R-3m KSmS2(0001) on Pmc21 ScAlN2(010) [wurtzite (10-10)], fit 2 was studied in ML-r2SCAN+rVV10 with HSE06 band edges (remark: 4f levels left out), where its valence offset (film less substrate) equals 0.64 eV. tetragonal SrO2 (001)/hexagonal WS2 (0001) was studied in ML-r2SCAN+rVV10 with HSE06 band edges, where its valence offset (film less substrate) equals -0.68 eV. cubic ScN (100)/orthorhombic Bi2TeO5 (100) was studied in ML-r2SCAN+rVV10 with HSE06 band edges, where its valence offset (film less substrate) equals 1.85 eV. cubic Na2S (111)/hexagonal ZnO (10-10) was studied in ML-r2SCAN+rVV10 with HSE06 band edges, where its valence offset (film less substrate) equals 0.25 eV.